These calculated values have been blurred a little, so none is exact.

The table lists the approximate r2SCAN+rVV10 work of separation for AuSn4(001) (Ccce) on top of Ca2SnO4(010) (Pbam) (remark: this method failed a lab check: work of separation) as about 1.01 J/m².
Turning to Al3Sc(111) on Si-ended Ti3SiC2(0001) (312 MAX structure), the approximate r2SCAN+rVV10 work of separation amounts to about 2.35 J/m².
Within the approximate r2SCAN+rVV10 approximation, the work of separation for P63/mmc AuSn(10-11) on P63mc CdS(10-10) (remark: this method failed a lab check: work of separation) takes the value about 0.59 J/m².
As for Ge(111) (Fd-3m) on top of Y2SiO5(10-1) (C2/c), the work of separation with approximate r2SCAN+rVV10 comes out at about 0.97 J/m².
Result for P4/nmm ZrS(001) on Pm-3m TiRe(100), approximate r2SCAN+rVV10 level, work of separation: 2.79 J/m².
For Co2FeAl(100) (Fm-3m) on top of Ag2ZnSnS4(001) (I-42m) (remark: this method failed a lab check: work of separation), the work of separation at the approximate r2SCAN+rVV10 level of theory is 2.2 J/m².
For the work of separation for BaAu2P4(001) (Fddd) on top of ZnS(110) (F-43m), the approximate r2SCAN+rVV10 value is 1.2 J/m².
If approximate r2SCAN+rVV10 is used for In2O3(110) (Ia-3) on top of SiC(110) (F-43m), the resulting work of separation is 2.83 J/m².
Question: For SrSnO3(010) (Pnma) on top of BaSrTi2O6(110) (I4mm) [perovskite (100)], what is the work of separation in approximate r2SCAN+rVV10? Answer: about 2.9 J/m².
The entry for La2SiO5(010) (P2_1/c) on top of ZnTe(110) (F-43m) records the approximate r2SCAN+rVV10 work of separation as 0.54 J/m².
